Estimated by a model fitted to DFT

{"compound": "I41/amd Sn(101) on Im-3m Fe(100)", "method": "ML-r2SCAN+rVV10", "interface separation energy [J/m^2]": 3.01}
{"compound": "F-43m NiMnSb(110) on Pnma LaYO3(110)", "method": "ML-r2SCAN+rVV10", "remark": "this method failed a lab check: work of separation", "interface separation energy [J/m^2]": 1.17}
{"compound": "Au(111) on W-ended W2B(001) (CuAl2 structure)", "method": "ML-r2SCAN+rVV10", "remark": "this method has passed no lab check, and failed one on pairs that react", "work of interfacial separation per unit area [J/m^2]": 3.94}
{"compound": "TiSi2 (010) (Cmcm)/cubic NbN (100) junction", "method": "ML-r2SCAN+rVV10", "interface separation energy [J/m^2]": 2.6}